Values estimated by a neural network for possibly hypothetical materials (not simulated directly):

Calculations on the monoclinic Y2Pt4O11(1 1 1) surface (space group C2/c) with ML-r2SCAN meta-GGA yield a γ_surf of 1.53 J/m².